Machine-learning estimates, not calculations

4H-CSi, arsenic at the silicon position next to a vanadium interstitial defect; ML-estimated HSE06; binding energy Eb for EF = Ev + Eg/2 (energy cost of separating the pair) -0.25 eV
2H-MoS2 [P63/mmc], (Cl_S–Cu_i) defect complex; ML-estimated HSE06; binding energy Eb for Cl_S^0 + Cu_i^0 ⇌ (Cl_S–Cu_i)^0 (energy cost of separating the pair) 0.46 eV
m-HfO2, (Cd_Hf–Li_i) defect complex; ML-estimated HSE06; binding energy Eb for Cd_Hf^-2 + Li_i^+1 ⇌ (Cd_Hf–Li_i)^-1 (energy cost of separating the pair) 1.03 eV
sapphire (Al2O3), (Ga_Al–Mn_Al) defect complex; ML-estimated HSE06; binding energy Eb for Ga_Al^0 + Mn_Al^-1 ⇌ (Ga_Al–Mn_Al)^-1 (energy cost of separating the pair) 0 eV
InP, (C_P–Cu_i) defect complex; estimated HSE06; binding energy Eb for neutral defects (energy cost of separating the pair) 1.93 eV
Si, (K_i–O_i) defect complex; estimated HSE06; binding energy Eb for K_i^+1 + O_i^0 ⇌ (K_i–O_i)^+1 (energy cost of separating the pair) 0.38 eV
GaP, (Ag_Ga–Cl_i) defect complex; ML-estimated HSE06; binding energy Eb for Ag_Ga^-2 + Cl_i^+1 ⇌ (Ag_Ga–Cl_i)^-1 (energy cost of separating the pair) 1.15 eV
cubic In2O3, (N_O–Si_O) defect complex; ML-HSE06; binding energy Eb for N_O^-1 + Si_O^+4 ⇌ (N_O–Si_O)^+3 (energy cost of separating the pair) 3.44 eV
Ge, (Bi_Ge–Zn_Ge) defect complex; ML-HSE06; binding energy Eb for neutral defects (energy cost of separating the pair) 1.55 eV
m-O2Zr, (Be_Zr–O_i) defect complex; ML-predicted HSE06; binding energy Eb for Be_Zr^-2 + O_i^0 ⇌ (Be_Zr–O_i)^-2 (energy cost of separating the pair) 0.76 eV
InGaZnO4 [P2/m], Li on In's site next to Si on Ga's site, an ordered alloy; ML-estimated HSE06; binding energy Eb for Li_In^+1 + Si_Ga^+1 ⇌ (Li_In–Si_Ga)^+2 (energy cost of separating the pair) 0.02 eV
AlN, (Sn_Al–Ti_Al) defect complex; ML-estimated HSE06; binding energy Eb for Sn_Al^0 + Ti_Al^0 ⇌ (Sn_Al–Ti_Al)^0 (energy cost of separating the pair) 0.66 eV
HfO4Zr [Pc], (Sc_Hf–Y_Hf) defect complex, an ordered alloy; ML-predicted HSE06; binding energy Eb for Sc_Hf^-1 + Y_Hf^-1 ⇌ (Sc_Hf–Y_Hf)^-2 (energy cost of separating the pair) -0.15 eV
GaN, (F_N–Be_i) defect complex; ML-estimated HSE06; binding energy Eb for neutral defects (energy cost of separating the pair) 1.22 eV
quartz (O2Si) [P3221], (Hf_Si–Te_O) defect complex; estimated HSE06; binding energy Eb for Hf_Si^-1 + Te_O^-1 ⇌ (Hf_Si–Te_O)^-2 (energy cost of separating the pair) 1.19 eV
CaF2 [Fm-3m], I on F's site next to Zn on Ca's site; surrogate HSE06; binding energy Eb for I_F^+3 + Zn_Ca^+2 ⇌ (I_F–Zn_Ca)^+5 (energy cost of separating the pair) 0.38 eV
2H-WS2 [P63/mmc], Fe on W's site next to Si on W's site; ML-HSE06; binding energy Eb for p-type limit, EF = Ev (energy cost of separating the pair) 0.05 eV
cuprite Cu2O, (Ta_Cu–H_i) defect complex; surrogate HSE06; binding energy Eb for neutral defects (energy cost of separating the pair) 1.23 eV
beta-Ga2O3 [C2/m], (Ge_Ga–Re_Ga) defect complex; ML-HSE06; binding energy Eb for Ge_Ga^+1 + Re_Ga^+1 ⇌ (Ge_Ga–Re_Ga)^+2 (energy cost of separating the pair) -0.36 eV
β-N4Si3, (La_Si–N_Si) defect complex; estimated HSE06; binding energy Eb for La_Si^-1 + N_Si^-5 ⇌ (La_Si–N_Si)^-6 (energy cost of separating the pair) -0.48 eV
TeZn, (Cl_Te–H_i) defect complex; ML-HSE06; binding energy Eb for neutral defects (energy cost of separating the pair) 3.3 eV
c-BN, (As_N–Mg_B) defect complex; ML-estimated HSE06; binding energy Eb for As_N^+2 + Mg_B^0 ⇌ (As_N–Mg_B)^+2 (energy cost of separating the pair) 2.74 eV
fluorite CeO2, (C_O–Ga_Ce) defect complex; ML-estimated HSE06; binding energy Eb for neutral defects (energy cost of separating the pair) 3.48 eV
tetragonal O3SrTi, (Zn_Sr–V_O) defect complex; ML-predicted HSE06; binding energy Eb for Zn_Sr^-2 + V_O^+2 ⇌ (Zn_Sr–V_O)^0 (energy cost of separating the pair) 0.44 eV